These calculated values have been blurred a little, so none is exact

{"formula": "Ge-I", "case": "vacancy paired with a substitutional N dopant (V_Ge–N_Ge)", "xc": "approximate HSE", "transition level above valence band (-2/-3) [eV]": 0.32}